# A fitted model's guesses for real and hypothetical materials

At the ML-r2SCAN+U level, AgF7KMnY in Cmmm shows a conduction-band effective mass of 0.6 m₀.
According to an ML model of a dielectric-dependent hybrid + spin-orbit coupling, the interface of PbHfO3 with KTaO3 on a (001) Sr0.5Pb0.5HfO3 substrate (remark: this method failed a lab check) has a valence band offset ΔEv (positive if lower in KTaO3) of 0.7 eV.
At the ML-DFT (r2SCAN) level, Al9ErFe4Si6 (110) in P42/nmc shows a WF of 4.2 eV.
At the ML-DFT (r2SCAN) level, Vac_Ge× in Ge3Ta in I4/mmm (Ge-rich conditions) shows an energy of formation of 0.5 eV.